Approximate values from a learned model (not first-principles results)

Within ML-r2SCAN+U, lithium chromium titanium oxide (Li₂CrTiO₄) (C2/m) (at 300 kelvin) is found to have a lattice thermal conductivity in 100 nm grains of 8.2 W/(m K).